Predictions of a model fitted to DFT for real and hypothetical materials (not first-principles results)

[ML-r²SCAN] UReB4 in Immm: real part of the dielectric function at 633 nm = 3.3
[ML-r²SCAN+rVV10] Mg2Y6AsTe3 in C2/m, monoclinic: real part of the dielectric function at 633 nm = 1.9
[ML-r²SCAN+rVV10] MnLa6Se3S2 in C2/m, monoclinic: real part of the dielectric function at 633 nm = -1.0
[ML-r²SCAN] SrLa3Sn6Ge2Ir8 in P-3m1, trigonal: real part of the dielectric function at 633 nm = 3.6
[ML-r²SCAN] Mg-Pt-Rh compound Mg5Pt4Rh in P4/mmm, tetragonal: real part of the dielectric function at 633 nm = -12.2
[ML-r²SCAN] Ga-Ni-Ru-Zn compound GaNiRuZn in I-4m2, tetragonal: real part of the dielectric function at 633 nm = -2.5
[ML-r²SCAN] rhodium manganese boride (RhMnB2) in Amm2, orthorhombic: real part of the dielectric function at 633 nm = 2.7
[ML-r²SCAN] rhodium phosphide (Rh2P) in Pnnm, orthorhombic: real part of the dielectric function at 633 nm = 6.0
[ML-r²SCAN] lanthanum zinc copper silicide (LaZnCuSi2) in P4/nmm, tetragonal: real part of the dielectric function at 633 nm = 6.2
[ML-r²SCAN] Y-Rh-In-Sn compound Y3RhIn3Sn2 in P-62m, hexagonal: real part of the dielectric function at 633 nm = 10.0
[ML-r²SCAN] Mg2PtGa3 in P63/mmc: real part of the dielectric function at 633 nm = -2.2
[ML-r²SCAN] indium ruthenium silicide (In4Ru7Si6) in Im-3m, cubic: real part of the dielectric function at 633 nm = 9.5